Estimates, from a fitted model

ML-estimated band gap [eV]
Re2Mo2O13: 2.7
KAl(SnSe3)2: 2.0
Rb2MnSe3O11: 3.2
ZnCrTe3: 0.35
Er0.5Tb0.5VO4: 3.5
Sr2AgInSe4: 1.8
BaNd2S5O14: 5.1
BaNdGe2S6: 2.7